Surrogate-model predictions for real and hypothetical materials (not simulated directly)

Crystal, Space group, Theory, Estimated energy band gap [eV]
BaPdO2Ag, "P4/mmm, #123", ML-r2SCAN, 0.0